# Approximate values from a learned model (not first-principles results)

- Fr6Sn2TePd3S12 (space group P6_3): ML-r2SCAN+rVV10 effective mass of a hole (m*h) 6.2 mₑ
- SnGeSeS (space group Pmn2_1): ML-r2SCAN, averaged at 300 K, over all directions average effective mass of holes 0.52 mₑ
- MgNd2Se4 (space group Fd-3m): ML-r2SCAN meta-GGA effective mass of a hole (m*h) 1.06 mₑ
- Li3Tc2O8F (space group Pnma): ML-r2SCAN+rVV10 effective mass of a hole (m*h) 7.3 mₑ
- Nb6ZnSb2I13F9 (space group Cmcm): ML-r2SCAN+rVV10 effective mass of a hole (m*h) 3.6 mₑ
- CaTh2S5 (space group P2_1/c): ML-r2SCAN+rVV10 effective mass of a hole (m*h) 0.97 mₑ
- NaLiMoBr6 (space group P-31c): ML-r2SCAN+U+rVV10 effective mass of a hole (m*h) 2.83 mₑ
- Cs32Ti7SiO32 (space group P-6): ML-r2SCAN meta-GGA effective mass of a hole (m*h) 12.8 mₑ
- Li4Ga3NpH8 (space group R-3m): ML-r2SCAN meta-GGA effective mass of a hole (m*h) 1.65 mₑ
- Hf3TiAg7F23 (space group C2/c): ML-r2SCAN meta-GGA effective mass of a hole (m*h) 21.6 mₑ
- LiTl2NbS4 (space group Fddd): ML-r2SCAN+rVV10 effective mass of a hole (m*h) 0.89 mₑ
- CeP2O7 (space group Pa-3): ML-r2SCAN+U effective mass of a hole (m*h) 7.4 mₑ
- Na2TiAlGaO6 (space group P-1): ML-r2SCAN+U effective mass of a hole (m*h) 3.7 mₑ
- Mo(HF)2(AsF6)2 (space group P-1): ML-r2SCAN+rVV10 effective mass of a hole (m*h) 30.5 mₑ
- Ca7V4Te12O41 (space group P-1): ML-r2SCAN meta-GGA effective mass of a hole (m*h) 10.4 mₑ
- Cs4Cd2GaVSe8 (space group C2): ML-HSE06 + spin-orbit coupling effective mass of a hole (m*h) 2.40 mₑ
- MoCl6 (space group P-3m1): ML-r2SCAN+rVV10 effective mass of a hole (m*h) 3.09 mₑ
- LiNa2(BF4)F2 (space group P1): ML-r2SCAN meta-GGA effective mass of a hole (m*h) 28.4 mₑ
- K4LiNp3S8 (space group R-3m): ML-r2SCAN+rVV10 effective mass of a hole (m*h) 5.2 mₑ
- PbGe2Br6 (space group C2/m): ML-r2SCAN+rVV10 effective mass of a hole (m*h) 1.36 mₑ
- K2WO2Br4 (space group C2/m): ML-r2SCAN+rVV10 effective mass of a hole (m*h) 1.64 mₑ
- SrZn2GeO4 (space group P6_322): ML-r2SCAN meta-GGA effective mass of a hole (m*h) 1.38 mₑ
- Ac2ZnTi2O8 (space group P-4m2): ML-r2SCAN meta-GGA effective mass of a hole (m*h) 2.36 mₑ
- Tl2AgP2S7 (space group C2/m): ML-r2SCAN+rVV10 effective mass of a hole (m*h) 2.10 mₑ